Predictions of a model fitted to DFT for real and hypothetical materials:

## Al1 Rh2 Zr2 [Immm]
ML-DFT-r2SCAN results
absorption of a small sphere in water (400 to 700 nm): 14.7 μm²/μm³

## MgWN2 [P63/mmc]
ML-DFT-r2SCAN results
estimated least direct gap with spin-orbit coupling: 1.78 eV

## As1 Ba1 Ga1 O1 [P63mc]
ML-DFT-r2SCAN results
hole Frohlich coupling: 0.98

## Mg3Sc2TaN6 [C2/m]
ML-DFT-r2SCAN results
sunlight absorbed by an opaque piece: 71.7 %

## Mg1 Zr8 [I4/mmm]
ML-DFT-r2SCAN results
cohesive energy: 5.19 eV/atom

## Nb4 Ni1 V4 [P4/mmm]
ML-DFT-r2SCAN results
interband ε2 (1.5 eV): 35.9

## Pd2CuZn2Ga [Pmc21]
ML-DFT-r2SCAN results
transverse sound speed: 1.92 km/s

## Cu1 Fe3 Ni2 [P63/mmc]
ML-DFT-r2SCAN results
spin polarisation of current: 76 %